These notes report only estimates from a machine-learned model of what the named methods would give, not calculations or measurements. Some random noise has been added.

Density functional theory with surrogate r2SCAN puts the relaxed adhesion energy (work per area to split the interface, minimized over which surface keeps the impurity) for an overlayer of In(101) on Al-ended LiAlO2(101) (γ-LiAlO2 structure) with 3.6e14 P atoms per square centimetre at the buried interface (remark: not checked against measurements) at 1.0 J/m2.
In surrogate r2SCAN+rVV10, the relaxed work of separation (cost per unit area of detaching the film, with the impurity on the more favourable face) associated with the Ni(001)/TiN(001) (rock salt structure) boundary decorated with 3/4 ML of B (remark: this method has passed no lab check, and failed one on pairs that react) is 2.75 J/m².
The value we adopt for the surrogate r2SCAN interfacial work of separation (both surfaces relaxed, impurity retained by the one that binds it more strongly) of a film of Cu(111) on Ni2Si(210) (Co2Si structure) with O at a dose of 9.7e14 cm^-2 at the interface (remark: not checked against measurements) is about 0.67 J/m2.
The relaxed work of separation (cost per unit area of detaching the film, with the impurity on the more favourable face) obtained with surrogate r2SCAN+rVV10 for a film of Au(001) on rock salt-type VC(001) with 13.8 atoms of Mn per square nanometre at the interface (remark: this method has passed no lab check, and failed one on pairs that react) is 3.7 J/m2.
Applied to the Sb(0001)/NaCl(001) (rock salt structure) boundary decorated with Cl at 0.86 monolayer coverage (remark: this method failed a lab check: a work of adhesion's change between two substrates), surrogate r2SCAN+rVV10 gives the interfacial work of separation as about 0.3 J/m2.
The value we adopt for the surrogate r2SCAN+rVV10 relaxed work of separation of Ag(111) on rock salt-type TiN(110) with 0.85 ML of H where the two meet (remark: this method has passed no lab check, and failed one on pairs that react) is 1.2 J/m2.
As for the Sr(111)/Al-ended 211 MAX-type Ti2AlC(0001) stack with 10.5 atoms of Zr per square nanometre between the layers (remark: not checked against measurements), the relaxed separation work with surrogate r2SCAN comes out at about 1.58 J/m2.
Q: What is the surrogate r2SCAN+rVV10 separation energy per unit area (after relaxation, impurity kept on the side that minimizes the energy) for the Pt(001)/Li-ended LiAlO2(101) (γ-LiAlO2 structure) stack with N at 2.4 atoms per nm² between the layers (remark: this method failed a lab check: a work of adhesion's change between two substrates)? A: 0.9 J/m².
For reference, the surrogate r2SCAN relaxed separation work (lower of the values for leaving the impurity on the film or on the substrate) for Ta3N5(110) (pseudobrookite structure) coated with Mo(110), with H at 4.4 atoms per nm² at the boundary (remark: not checked against measurements) is 2.0 J/m².
Turning to Al3Sc(111) in contact with WSi-ended W5Si3(110) (W5Si3 structure) across an interface containing 6.0e14 atoms/cm² of H (remark: this method has passed no lab check, and failed one on pairs that react), the surrogate r2SCAN+rVV10 interfacial work of separation amounts to 3.0 J/m2.
The interfacial work of separation (both surfaces relaxed, impurity retained by the one that binds it more strongly) obtained with surrogate r2SCAN+rVV10 for the Pd(111)/BaO(001) (rock salt structure) junction incorporating B at 0.53 monolayer coverage (remark: this method failed a lab check: a work of adhesion's change between two substrates) is about 3.1 J/m².
The table lists the surrogate r2SCAN+rVV10 work of separation (relaxed, with the impurity staying on whichever surface gives the lower energy) for Ru(0001) deposited over a sheet density of 2.6e14 Zr atoms per cm² on rutile-type TiO2(110) (remark: this method failed a lab check: a work of adhesion's change between two substrates) as 2.22 J/m².
Surrogate r2SCAN+rVV10 predicts the relaxed work of separation (cost per unit area of detaching the film, with the impurity on the more favourable face) for an interface holding S at a dose of 5.4e14 cm^-2 between Sn(100) and α-MoB-type MoB(110) (remark: this method has passed no lab check, and failed one on pairs that react) to be 0.6 J/m2.
Our surrogate r2SCAN estimate of the work of adhesion (energy per area to part the interface into relaxed surfaces, leaving the impurity where the energy is lower) for In(101) on MoN(0001) (δ-MoN structure) with Zr at a coverage of 1/2 ML where the two meet (remark: not checked against measurements) is 2.36 J/m².
Within the surrogate r2SCAN approximation, the relaxed film-substrate work of separation for the Ru(0001)/Si-ended La2SiO5(010) (X1 oxyorthosilicate structure) stack with O at 0.80 monolayer coverage between the layers (remark: not checked against measurements) takes the value 0.3 J/m2.
